BeNbPt in Pnma
functional: ML-r²SCAN
bulk modulus: 216 GPa

Ba2O3Sn in P21/c
functional: ML-r²SCAN+rVV10
mean electron effective mass: 0.9 m_e

AlBGaN3 in Cc
functional: ML-r²SCANh
static dielectric constant: 9

Se2Si in P-3m1, neutral missing selenium atom (v_Se), μ_Se at the Se-rich limit
functional: ML-r²SCAN+rVV10
formation energy: 1.5 eV